# Values estimated by a neural network

Calculations on ZrSnMo4O16 (space group P2/c) (at 300 K) with ML-r2SCAN meta-GGA yield an isotopically pure lattice thermal conductivity of 3.09 W/(m K).

Calculations on the (010) surface of Hf2Mn3Si4 (space group P21/c) with ML-r2SCAN meta-GGA yield a work function of 4.21 eV.

Calculations on Cr on Si's site in SiSe2 (space group Ibam) with ML-r²SCAN+rVV10 with HSE06 band edges (remark: further charges may be stable) yield a transition level above valence band (0/-1) of 1.31 eV.

Calculations on ML phosphorene in contact with VTe₂ with ML-r²SCAN+rVV10 with HSE06 band edges (remark: this method failed a lab check) yield an electron barrier of 0.96 eV.

Calculations on a Nb_Ti center in indium titanate (space group Pnma) with ML-HSE06 hybrid DFT (remark: further charges may be stable) yield a transition level above valence band (+1/0) of 3.68 eV.

Calculations on WB on O-terminated diamond(001) with ML-r2SCAN meta-GGA yield an interface energy of -1.06 J/m².

Calculations on BiGaV₂O₈ (space group P-3m1) with ML-r2SCAN meta-GGA yield a mean linear thermal expansion at 300 K of 4.9 ppm/K.

With ML-RPBE, we obtain for a (0001)-oriented surface of Ta₃N (space group R-3m) an adsorption energy of C by RPBE of 0.86 eV.

Calculations on PrScFe₂Ge₄ (space group Cm) with ML-r2SCAN meta-GGA yield a formation energy of -0.44 eV per atom.

Calculations on Cs5KZnSn3Bi4Pb2 (space group P2) (at 300 K) with ML-r2SCAN meta-GGA yield an isotopically pure lattice thermal conductivity of 0.240 W/(m K).

With ML-r²SCAN with HSE06 band edges, we obtain for the interface between WC and diamond(110) (remark: this method failed a lab check) an electron barrier of 4.18 eV.

With ML-DFT (PBEsol), we obtain for K₃ScNb₂O₈ (space group P-3m1) (remark: without LO-TO splitting) a highest zone-center phonon frequency of 917 cm⁻¹.

With ML-r²SCAN with hybrid band edges, we obtain for the Ga₀.₇Ti₀.₃O₁.₆₅/4H-SiC interface (remark: a learned potential made the glass; this method failed a lab check) an electron barrier of -0.07 eV.

With ML-HSE06 hybrid DFT, we obtain for Pt₂WTe₄ (space group I-42m) an electronic permittivity of 12.6.

With ML-r2SCAN meta-GGA, we obtain for Zn₃Te₁₆Ir₄Pd (space group Ima2) a plasma frequency of 1.53 eV.

With ML-r2SCAN meta-GGA, we obtain for Cs₃Rb₄As₄Os₂Pd₂ (space group Cmc2₁) an estimated band gap of 0.00 eV.